Machine-learning estimates, not calculations

ML-predicted r2SCAN+rVV10 predicts that the LaSn₃ (111) [Pm3̄m]/CaIn₂P₂ (0001) [P6₃/mmc] interface (remark: this method failed a lab check: work of separation) has a W_sep of 1.8 J m-2.
ML-predicted r2SCAN+rVV10 predicts that P63/mmc Lu(0001) on P63/mmc Zn(0001) has a W_sep of 2.6 J m-2.
ML-predicted r2SCAN+rVV10 gives the HfB₁₂ (110) [Fm3̄m]/Cs₂TeCl₆ (110) [Fm3̄m] interface (remark: this method failed a lab check: work of separation) a W_sep of 0.5 J m-2.
ML-predicted r2SCAN+rVV10 predicts that the LaTe (100) [Fm3̄m]/La (0001) [P6₃/mmc] interface has a W_sep of 1.2 J m-2.
ML-predicted r2SCAN+rVV10 gives the Cu₃Al (021) [Pmmn]/CaAgP (101̄0) [P6̄2m] interface (remark: this method failed a lab check: work of separation) a W_sep of 2.1 J m-2.
ML-predicted r2SCAN+rVV10 predicts that the LuS (100) [Fm3̄m]/Pt₂Ge (112̄1) [P6̄2m] interface has a W_sep of 2.8 J m-2.
ML-predicted r2SCAN+rVV10 predicts that the La (0001) [P6₃/mmc]/RbPrSe₂ (0001) [R3̄m] interface (remark: this method failed a lab check: work of separation) has a W_sep of 0.4 J m-2.
ML-predicted r2SCAN+rVV10 predicts that CaTiO₃ (001) with a Hf (0001) overlayer (remark: this method failed a lab check: a work of adhesion's change between two substrates) has a W_sep of 2.5 J m-2.
ML-predicted r2SCAN+rVV10 predicts that polar orthorhombic hafnia-type ZrO₂ (100) with a Fe (110) overlayer (remark: this method failed a lab check: a work of adhesion's change between two substrates) has a W_sep of 1.9 J m-2.
ML-predicted r2SCAN+rVV10 gives the Mo₅Si₃ (101) [I4/mcm]/Ta₆S (001) [C2/c] interface a W_sep of 5.4 J m-2.
ML-predicted r2SCAN+rVV10 gives OsB₂ (110) with a Rh (111) overlayer (remark: this method has passed no lab check, and failed one on pairs that react) a W_sep of 4.5 J m-2.
ML-predicted r2SCAN+rVV10 predicts that the TiSe (101̄0) [P6₃/mmc]/CuBS₂ (110) [I4̄2d] interface (remark: this method failed a lab check: work of separation) has a W_sep of 0.6 J m-2.
ML-predicted r2SCAN+rVV10 gives P42/mnm GeO2(110) on Fm-3m SrF2(110) a W_sep of 0.7 J m-2.
ML-predicted r2SCAN+rVV10 predicts that the TaRu (110) [P4/mmm]/Cu₃Al (100) [Pmmn] interface has a W_sep of 4.1 J m-2.
ML-predicted r2SCAN+rVV10 predicts that the CuBr (110) [F4̄3m]/KBiS₂ (101̄4) [R3̄m] interface has a W_sep of 0.4 J m-2.
ML-predicted r2SCAN+rVV10 gives the Y₃TaO₇ (010) [C222₁]/Sr₂ZnN₂ (001) [I4/mmm] interface a W_sep of 1 J m-2.
ML-predicted r2SCAN+rVV10 predicts that I-42d ZnSiAs2(110) on Fd-3m La2Zr2O7(110) has a W_sep of 0.9 J m-2.
ML-predicted r2SCAN+rVV10 predicts that P63/mmc NiSb(10-10) on Fm-3m Au(111) has a W_sep of 1.5 J m-2.
ML-predicted r2SCAN+rVV10 predicts that the W (111) [Pm3̄n]/AlTi₄N₃ (0001) [P6₃/mmc] interface has a W_sep of 5.2 J m-2.
ML-predicted r2SCAN+rVV10 predicts that R-3m HgIn(01-12) on Fd-3m NdPt2(111) has a W_sep of 2.4 J m-2.
ML-predicted r2SCAN+rVV10 predicts that the Pt₃Si (110) [C2/m]/Ta₂N (101̄0) [P3̄1m] interface has a W_sep of 4.1 J m-2.
ML-predicted r2SCAN+rVV10 gives the Mo₂C (111) [Pbcn]/NdPdBi (110) [F4̄3m] interface (remark: this method failed a lab check: work of separation) a W_sep of 2.6 J m-2.
ML-predicted r2SCAN+rVV10 gives the V₃Si (110) [Pm3̄n]/ZrAl₃ (001) [I4/mmm] interface a W_sep of 3.8 J m-2.
ML-predicted r2SCAN+rVV10 predicts that the CoSi (100) [P2₁3]/CoGa₃ (100) [P4₂/mnm] interface has a W_sep of 2.8 J m-2.
ML-predicted r2SCAN+rVV10 predicts that P6/mmm ZrB2(10-11) on P63mc BeO(11-20) (remark: this method failed a lab check: work of separation) has a W_sep of 0.7 J m-2.
ML-predicted r2SCAN+rVV10 gives P6/mmm SrAg5(0001) on P63/mmc MoS2(0001) (remark: this method failed a lab check: work of separation) a W_sep of 0.9 J m-2.
ML-predicted r2SCAN+rVV10 gives P63/mmc NiSb(10-10) on Pnma NiGe(101) a W_sep of 1.8 J m-2.
ML-predicted r2SCAN+rVV10 predicts that Pm-3m YbIn(111) on P-31c Ti3O(0001) has a W_sep of 2.9 J m-2.
ML-predicted r2SCAN+rVV10 predicts that the ScB₂ (0001) [P6/mmm]/SrSb₂O₆ (112̄0) [P3̄1m] interface (remark: this method failed a lab check: work of separation) has a W_sep of 5 J m-2.
ML-predicted r2SCAN+rVV10 predicts that the Cu₃Sn (001) [Pmmn]/TbHg (100) [Pm3̄m] interface has a W_sep of 2.5 J m-2.
ML-predicted r2SCAN+rVV10 predicts that Mo-terminated SrMoO₃ (001) with a Re (0001) overlayer (remark: this method has passed no lab check, and failed one on pairs that react) has a W_sep of 2.8 J m-2.
ML-predicted r2SCAN+rVV10 gives P63/mcm Y5Ge3(0001) on I4/mcm Ta2Si(112) a W_sep of 2.9 J m-2.